# Estimates from a network trained on simulations for real and hypothetical materials (not simulated directly)

Al alloyed with As (T = 600 K) by ML-r²SCAN -> free energy change per solute atom on segregation from the bulk to grain boundaries -0.5 eV
Ir(111) on NaTaO3(010) (orthorhombic perovskite structure) by ML-r2SCAN+rVV10 with HSE06 band edges -> E_c − E_F at the interface 1.0 eV
NaBr (100)/InTe (111) by ML-r2SCAN+rVV10 (remark: this method failed a lab check) -> work of separation W_sep 0.3 J m-2
orthorhombic ZrGa₂Ge (Cmcm), (100) surface by ML-r²SCAN -> electron work function 4.3 eV
monolayer SnSe on Pb(111) by ML-r2SCAN+rVV10 with HSE06 band edges (remark: this method failed a lab check) -> E_c − E_F at the interface 0.6 eV
monoclinic LiH₂SeI (P2₁), (100) surface by ML-r²SCAN -> ionisation energy 6.4 eV
rhombohedral MgCr₂HfS₆ (R3) by ML-r²SCAN -> conduction-band effective mass 1.3 m_0
Ti₅Si₄ (001)/KNbO₃ (100) contact by ML-r2SCAN+rVV10 with HSE06 band edges (remark: this method failed a lab check) -> E_c − E_F at the interface 0.0 eV